Task: estimate the ML-r²SCAN+rVV10 with HSE06 band edges result for Sr at the Ag position in Ag<sub>2</sub>GeTe<sub>2</sub>S in Cmc2<sub>1</sub>, #36 (remark: further charges may be stable).
Answer: (0/-) CTL above the VBM 0.49 eV